Estimates, from a fitted model

# ML-estimated band gap [electron-volts]; ML-estimated atomic volume Ω [Å³]; ML-estimated room-temperature thermal conductivity [W/(m K)]; ML-estimated linear thermal expansion coefficient [10⁻⁶ K⁻¹]
VSn2H3SeBr2O3 = 1.87, 17.84, 1.12, 17
NiC2S2Cl6F6 = 3.64, 20.4, 1.48, 27
Na0.92Cs0.08Cl = 8.29, 23.9, 3.15, 41
Nd2HgO4 = 3.24, 16.27, 2.35, 10
Y3Al8In2Sb13 = 0.69, 28.0, 2.58, 10
NaTiPO5 = 3.49, 11.71, 3.23, 10
CuIn0.8Ga0.2Te2 = 1.05, 29.0, 3.12, 9
NaSn0.85C0.15N = 1.72, 17.40, 3.00, 19
Mn0.98Ni1.02P2S6 = 1.73, 19.78, 4.20, 14
Mg2B3MnO8 (P-1, triclinic) = 3.35, 9.32, 6.3, 8
Rb3BaTa5K2O16 = 3.62, 14.42, 2.34, 10
SnPb2Se0.75S2.25 = 0.54, 26.2, 0.60, 20
CsPdBr0.4Cl2.6 = 1.97, 29.6, 0.76, 32
CsNi2B3O7 = 3.69, 12.67, 3.81, 13
SrIn1.8Fe0.2O4 (Pnma) = 3.13, 13.17, 2.95, 11
CuGa0.3In0.7Te2 = 1.08, 28.7, 3.19, 9
CuPbO3 (R3c, rhombohedral) = 1.16, 12.13, 3.33, 9
Mn2V3Eu3Se4S12 = 0.87, 21.7, 1.39, 14
Sr3AsN = 1.21, 26.0, 1.92, 13
CsTbS1.8Se0.2 = 3.33, 29.5, 1.36, 16
Cs3Ho2Cl9 = 6.82, 32.1, 0.72, 30
SbTe0.1Se0.9I = 1.58, 31.7, 0.73, 25
Al3(B25C4)2 = 1.58, 7.87, 34.9, 4.8
FeAs0.2Sb1.8Te = 0.23, 23.5, 1.86, 13
Cu3Bi6S9.4Se0.6I = 0.71, 24.0, 0.468, 14
Bi2Te1.53Se1.47 = 0.22, 31.2, 1.06, 15
PInO3 = 4.13, 14.61, 4.85, 15
Al0.85Ga0.15As0.87Sb0.13 = 1.83, 23.5, 11.7, 4.6
La3CuGe0.92Si0.08Se7 (P63, hexagonal) = 1.96, 25.2, 0.77, 11
Tl4FeI5.96Te0.04 = 2.17, 38.0, 0.364, 27
K2Cr3CuS6 = 1.30, 19.12, 1.77, 14
K0.96Cs0.04V2Br3O13 = 2.40, 15.42, 1.22, 31